Neural-network predictions for materials that may not exist (not calculations)

ML-r²SCAN+U gives Sn₂GaSbO₈(010) in Cmmm an ionization energy of 7.9 eV.
ML-DFT-r2SCAN predicts that crystalline TaN on an a-SiO₂ substrate (remark: a learned potential made the glass) has a unrelaxed work of separation of 0.6 J/m².